Learned estimates of DFT results (not first-principles results):

At the ML-DFT (r2SCAN) level, Co alloyed with Ba (T = 400 K) shows a GB segregation free energy of -2.22 eV.

At the ML-DFT (r2SCAN) level, the (101) facet of AlIn in P4/mmm, #123 shows a work function Φ of 3.99 eV.

According to ML-hybrid DFT (HSE06), lithium at the strontium position (Li_Sr) in Sr₂PO₃N in Pnma, #62 (remark: further charges may be stable) has a (0/-1) thermodynamic transition level above the valence band edge of 0.78 eV.

According to ML-hybrid DFT (HSE06), Na2UGeTe4 in P2/m has an estimated bandgap energy of 1.29 eV.